Machine-learning estimates (not calculations).

ML-r²SCAN with HSE06 band edges run on zinc monosulfide (space group R3m), Li atom occupying a Zn lattice site (remark: further charges may be stable) finished: (0/-1) thermodynamic transition level above the valence band edge = 0.3 eV
ML-DFT-HSE06 run on YVPt₂Sn₂ (space group Imm2), missing Y atom (remark: further charges may be stable) finished: (0/-1) thermodynamic transition level above the valence band edge = 0.2 eV
ML-r²SCAN+rVV10 with HSE06 band edges run on Ba4P2O (space group I4/mmm), N on O's site (remark: further charges may be stable) finished: (0/-1) thermodynamic transition level above the valence band edge = 0.5 eV
ML-DFT-HSE06 run on CaSiP₂ (space group I-42d), missing P atom (remark: further charges may be stable) finished: (0/-1) thermodynamic transition level above the valence band edge = 1.3 eV
ML-DFT-HSE06 run on elemental silicon (space group Fd-3m), H at an interstitial site (remark: further charges may be stable) finished: (0/-1) thermodynamic transition level above the valence band edge = 1.0 eV
ML-r²SCAN with HSE06 band edges run on barium tetragermanate-type BaSi₄O₉ (space group P321), Cl atom occupying an O lattice site (remark: further charges may be stable) finished: (0/-1) thermodynamic transition level above the valence band edge = 5.3 eV
ML-r²SCAN with HSE06 band edges run on ordered CuInSe₁.₅S₀.₅ (space group C2), Ti atom occupying an In lattice site (remark: further charges may be stable) finished: (0/-1) thermodynamic transition level above the valence band edge = 1.2 eV
ML-r²SCAN with HSE06 band edges run on ordered Ge₀.₄₃₇₅Si₀.₅₆₂₅ (space group Pm), Mg atom occupying a Ge lattice site (remark: further charges may be stable) finished: (0/-1) thermodynamic transition level above the valence band edge = 0.1 eV
ML-r²SCAN with HSE06 band edges run on ordered Mg₀.₂₅Zn₀.₇₅S (space group P-43m), Zn on the S site (remark: further charges may be stable) finished: (0/-1) thermodynamic transition level above the valence band edge = 3.1 eV
ML-DFT-HSE06 run on CaTi2O4-type magnesium aluminium oxide, Li atom occupying a Mg lattice site (remark: further charges may be stable) finished: (0/-1) thermodynamic transition level above the valence band edge = 0.7 eV
ML-r²SCAN with HSE06 band edges run on P₄ON₆ (space group Pnnm), Se atom occupying an O lattice site (remark: further charges may be stable) finished: (0/-1) thermodynamic transition level above the valence band edge = 4.3 eV
ML-DFT-HSE06 run on cadmium silicon diarsenide (space group I-42d), Al atom occupying a Si lattice site (remark: further charges may be stable) finished: (0/-1) thermodynamic transition level above the valence band edge = 0.0 eV
ML-r²SCAN+rVV10 with HSE06 band edges run on Ba₂SrAs₄ (space group Fdd2), C atom occupying an As lattice site (remark: further charges may be stable) finished: (0/-1) thermodynamic transition level above the valence band edge = 1.1 eV
ML-r²SCAN+rVV10 with HSE06 band edges run on ordered Cd₀.₇₅Zn₀.₂₅Se (space group P-43m), C atom occupying a Se lattice site (remark: further charges may be stable) finished: (0/-1) thermodynamic transition level above the valence band edge = 0.8 eV
ML-r²SCAN with HSE06 band edges run on ZrV₂Au₅Se₈ (space group Fmm2), Au on the Zr site (remark: further charges may be stable) finished: (0/-1) thermodynamic transition level above the valence band edge = 0.4 eV
ML-DD-RSH-CAM run on calcium molybdenum oxide (space group I4₁/a), La atom occupying a Mo lattice site (remark: further charges may be stable) finished: (0/-1) thermodynamic transition level above the valence band edge = 3.3 eV